Estimated by a model fitted to DFT

Within surrogate r2SCAN+rVV10, trigonal CaMg₂Sb₂(101̄1)/β-BeO₂H₂(011) is found to have a work of separation of 0.6 J/m².

Within surrogate r2SCAN+rVV10, trigonal Ta₂C(011̄1)/orthorhombic ZrPtGe(001) is found to have a work of separation of 3.4 J/m².

Within surrogate r2SCAN+rVV10, cubic Nb₃Pt(111)/TiSi₂(001) [Fddd] is found to have a work of separation of 4 J/m².

F-43m InAs(111)A on P63mc CuI(0001)B was studied in surrogate r2SCAN+rVV10, where its work of separation equals 1 J/m².

hexagonal Co(0001)/monoclinic Ga₄GeO₈(201̄) was studied in surrogate r2SCAN+rVV10 (remark: this method failed a lab check: work of separation), where its work of separation equals 0.6 J/m².

monoclinic CoGe(110)/orthorhombic YGe(010) was studied in surrogate r2SCAN+rVV10, where its work of separation equals 2.7 J/m².

Within surrogate r2SCAN+rVV10, hexagonal Ta₂AlC(0001)/cubic HoTl(111) is found to have a work of separation of 3.2 J/m².

tetragonal CdZnTe₂(100) [zincblende (110)]/cubic Li₂AgSb(100) was studied in surrogate r2SCAN+rVV10, where its work of separation equals 0.7 J/m².

CdSb-type ZnAs(001)/tetragonal ZrO₂(001) was studied in surrogate r2SCAN+rVV10, where its work of separation equals 0.8 J/m².

Al(001) on Si-ended W5Si3(110) (W5Si3 structure) was studied in surrogate r2SCAN+rVV10 (remark: this method has passed no lab check, and failed one on pairs that react), where its work of separation equals 2.1 J/m².

Within surrogate r2SCAN+rVV10, Pnma Co2Si(101) on Fm-3m Cu(100) is found to have a work of separation of 3.5 J/m².

P42/mnm MgF2(100) on R-3m Ba2PCl(10-14) was studied in surrogate r2SCAN+rVV10, where its work of separation equals 0.7 J/m².